Estimates, from a fitted model

Columns: ML-estimated lattice constant c [ångströms]; ML-estimated formation enthalpy [eV/atom]; ML-estimated thermal conductivity [W m⁻¹ K⁻¹]
P-3m1 Cu0.1656K0.0144HfSe2 | 11.74, -1.37, 1.48
R-3c Ba3DyBO6 | 13.83, -3.27, 1.23
R-3c Ba3LiTeO6 | 14.72, -2.52, 1.25
P3121 Ga6Ge10Pb | 12.44, -0.03, 11.3
P4/n Cu2Ge3As4O14 | 7.35, -1.46, 3.08
P4/mmm Al12Cd5Dy5Fe4Ge6 | 8.61, -0.42, 8.7
P-3m1 Sr2NiIrO6 | 9.08, -1.97, 2.70
R-3 ScBr3 | 17.81, -1.99, 1.67